Surrogate-model predictions

* 4H-SiC, vacancy-mediated Bi diffusion on the C sublattice, charge state -2: ML-predicted r²SCAN migration barrier 4.23 eV